Surrogate-model predictions

Within estimated r2SCAN+rVV10, CuAu(101) on Sn-ended CaSnO3(010) (orthorhombic perovskite structure) (remark: this method failed a lab check: a work of adhesion's change between two substrates) is found to have a work of separation of 1.4 J/m².